Output of a DFT surrogate for real and hypothetical materials (not simulated directly).

Ga2Sc2SiTe3S [P3] | ML-HSE | estimated energy band gap 0.51 eV
AuAgPuSe3O3 [C2/m] | ML-HSE | estimated energy band gap 0.41 eV
Ba2CuFeO6 [Fm-3m] | ML-HSE | estimated energy band gap 0.00 eV
AgMgInS3 (silver magnesium indium sulfide) [C222_1] | ML-HSE06+D3 | estimated energy band gap 2.34 eV
Na2As2H2ICl [R3m] | ML-HSE06+D3 | estimated energy band gap 2.29 eV
Fr5SnP3 [Pnma] | ML-DD-r2SCANH with spin-orbit coupling | estimated energy band gap 1.44 eV
Ag7Ga7TbPS15 [P-1] | ML-HSE06+D3 (remark: 4f levels left out) | estimated energy band gap 2.17 eV
NaMg2GaTe4 (sodium magnesium gallium telluride) [I-42m] | ML-DD-r2SCANH with spin-orbit coupling | estimated energy band gap 2.97 eV